Estimated by a model fitted to DFT

monoclinic HfO2, Cu atom at an interstitial site beside substitutional F on the O sublattice
functional: surrogate HSE06
remark: shallow levels aren't counted
ε(+3/+2) referenced to the valence band edge: 2.07 eV